{"compound": "BeMgO4Pt (100) surface", "space_group": "Pnma, orthorhombic", "method": "ML-DFT (r2SCAN)", "ionization potential [eV]": 4.67}
{"compound": "melt-quenched amorphous Si0.43K0.4Zr0.17O1.4", "method": "ML-r2SCAN+rVV10", "remark": "a learned potential made the glass", "mass per unit volume [g cm⁻³]": 2.85}
{"compound": "Sn3Te4", "space_group": "Pm-3m, cubic", "method": "ML-r2SCAN+rVV10", "free-carrier plasma frequency [eV]": 4.45}
{"compound": "La4Ru4Sc2SnTm6", "space_group": "I4/mmm, tetragonal", "method": "ML-DFT (r2SCAN)", "bulk modulus [GPa]": 60}
{"compound": "Mg2Pd8Sb", "space_group": "C2/m", "method": "ML-DFT (r2SCAN)", "shear modulus [GPa]": 40.0}
{"compound": "GaKSb4", "space_group": "Pnma, orthorhombic", "system": "Li interstitial (Li_i)", "method": "an ML model of the study of a defect (r2SCAN+rVV10, against HSE06's band edges)", "remark": "further charges may be stable", "defect formation energy at mid-gap under the most favorable growth conditions [eV]": 0.62}
{"compound": "Co8Ge7Ir8Sc6", "space_group": "Fm-3m, cubic", "method": "ML-DFT (r2SCAN)", "heat of formation [eV/atom]": -0.61}
{"compound": "Ca3PdGe3", "space_group": "C2/m", "system": "(112) surface", "method": "ML-r2SCAN+rVV10", "vacuum work function [eV]": 3.53}
{"compound": "GaAs(110)/Ta5B6 interface", "method": "ML-r2SCAN with HSE06 band edges", "remark": "this method failed a lab check", "barrier height Φ_Bn [eV]": 0.49}
{"compound": "Sb32Sn31Zr", "space_group": "P-43m, cubic", "method": "ML-r2SCAN+rVV10", "bulk modulus [GPa]": 40.2}
{"compound": "amorphous SiO2/HfO2 with a mixed-oxide dipole layer (75% B, 25% Mg)", "method": "ML-DFT (r2SCAN)", "remark": "a learned potential made the glass; this method failed a lab check; the HfO2 is largely crystalline", "threshold voltage shift ΔV_th [V]": -0.269}
{"compound": "TaSi2 on BeTe(110)", "method": "ML-DFT (r2SCAN)", "interfacial energy γ [J m-2]": 1.72}
{"compound": "AlCl4Hg", "space_group": "P-1, triclinic", "system": "Hg-on-Al antisite defect (Hg_Al), defect formation energy minimized over growth conditions", "method": "ML-r2SCAN+rVV10 with HSE06 band edges", "remark": "further charges may be stable", "formation energy ΔE_f with the Fermi level at the center of the bandgap [eV]": 1.00}
{"compound": "GeSe8Sn3", "space_group": "Immm, orthorhombic", "system": "native Sn interstitial (Sn_i)", "method": "ML-r2SCAN with HSE06 band edges", "remark": "further charges may be stable", "(0/+) defect level above the top of the valence band [eV]": 0.75}
{"compound": "Ga2PtS6Si", "space_group": "C2/c, monoclinic", "method": "ML-r2SCAN+rVV10", "electron effective mass m* [m_e]": 0.83}
{"compound": "Hf3P2Pt", "space_group": "P1, triclinic", "method": "ML-DFT (r2SCAN)", "remark": "without LO-TO splitting", "highest optical phonon frequency at Γ [cm-1]": 344}
{"compound": "C7H4AgNSe5", "space_group": "P21/c, monoclinic", "method": "ML-r2SCAN+rVV10", "valence-band hole effective mass [m_e]": 2.39}
{"compound": "In10Mn4Nb", "space_group": "I4/mmm, tetragonal", "method": "ML-DFT-PBEsol", "shear modulus [GPa]": 40.0}
{"compound": "AlSb0.9375As0.0625/Ga0.375In0.625As heterojunction (substrate: In0.875Al0.125As(001))", "method": "ML-HSE06 with spin–orbit coupling", "remark": "this method failed a lab check", "valence band offset E_v(AlAs0.0625Sb0.9375) − E_v(In0.625Ga0.375As) [eV]": 0.15}
{"compound": "Al2GeTe (10-14) surface", "space_group": "R3m, rhombohedral", "system": "from the bulk band edges", "method": "ML-hybrid DFT (HSE06)", "ionization potential [eV]": 5.18}
{"compound": "copper metavanadate (001) surface", "space_group": "Pbcn, orthorhombic", "method": "ML-r2SCAN+U+rVV10", "surface formation energy [J m-2]": 0.89}
{"compound": "RaS2Se", "space_group": "P-421m, tetragonal", "system": "T/K = 300", "method": "ML-r2SCAN+rVV10", "isotopically pure κ_ph [W/(m·K)]": 1.80}
{"compound": "B2Er2Li2O10Te", "space_group": "P21/c, monoclinic", "method": "ML-r2SCAN and HSE06", "electronic contribution to the dielectric constant": 3.20}
{"compound": "Mn4Pt9Rh3", "space_group": "R3m, rhombohedral", "method": "ML-DFT (r2SCAN)", "heat of formation [eV/atom]": -0.40}